Surrogate-model predictions

polar orthorhombic HfO2, Si substituting for Hf with the Ni_i defect as its nearest neighbour by ML-predicted HSE06 -> binding energy (positive if they attract) (Si_Hf(-2) + Ni_i(0) → Si_Hf–Ni_i(-2)) 1.39 eV